TiNiAl in P-62m / ML-r2SCAN / CIELAB lightness: 81
Ca3Co4Ni4 in I-43m / ML-r2SCAN / CIELAB lightness: 81
VCuAl in Amm2 / ML-r2SCAN / CIELAB lightness: 79
CaAuGa4 in Cmcm / ML-r2SCAN / CIELAB lightness: 87
Zr4AuSb in P4/mcc / ML-r2SCAN / CIELAB lightness: 79
NiZnAl4 in P4/mcc / ML-r2SCAN / CIELAB lightness: 84
NiCu4P2 in R-3m / ML-r2SCAN+rVV10 / CIELAB lightness: 76
Mn7In6 in R-3m / ML-r2SCAN / CIELAB lightness: 80
Ti2Hg2In in I4/mmm / ML-r2SCAN / CIELAB lightness: 78
AuCoTe4 in P2/m / ML-r2SCAN+rVV10 / CIELAB lightness: 79
Pt6Sb5S in C2/m / ML-r2SCAN+rVV10 / CIELAB lightness: 83
CoPd12Au3 in P4/mmm / ML-r2SCAN / CIELAB lightness: 85
NiAuPdPt in I-4m2 / ML-r2SCAN / CIELAB lightness: 85
Rb3Cu4Br9 in R-3m / ML-r2SCAN+rVV10 / CIELAB lightness: 34
MgZrAgIn in Pmmm / ML-r2SCAN / CIELAB lightness: 72
Tb2AuGe2 in P4/mbm / ML-r2SCAN / CIELAB lightness: 74
Sc4AuTiO in Cmcm / ML-r2SCAN / CIELAB lightness: 77
Sc2TiAlN in P4/mmm / ML-r2SCAN / CIELAB lightness: 77
CuNiGa2 in Cmcm / ML-r2SCAN / CIELAB lightness: 78
La8Al3ZnCu4 in C2 / ML-r2SCAN / CIELAB lightness: 82
LaMg3Ga in P21/m / ML-r2SCAN / CIELAB lightness: 84
PdCoV2 in I4/mmm / ML-r2SCAN / CIELAB lightness: 83
La5Ga2CuNiIr7 in P4/mmm / ML-r2SCAN / CIELAB lightness: 77
La4RhPSe2 in P2/m / ML-r2SCAN+rVV10 / CIELAB lightness: 65
Sn5Ir19P12 in P-62m / ML-r2SCAN / CIELAB lightness: 74
BaSrZnAsRh6 in C2/m / ML-r2SCAN / CIELAB lightness: 80
Zr2TiC3 in P-3m1 / ML-r2SCAN / CIELAB lightness: 72
Ni2Au in Cmcm / ML-r2SCAN / CIELAB lightness: 84
Y2MgIrGe2 in Pmc21 / ML-r2SCAN / CIELAB lightness: 73
Sc3Ag4Zn2 in Cccm / ML-r2SCAN+rVV10 / CIELAB lightness: 79
ScAlBi2 in R-3m / ML-r2SCAN+rVV10 / CIELAB lightness: 80
Mg2Tl2NiPt in Cmcm / ML-r2SCAN / CIELAB lightness: 83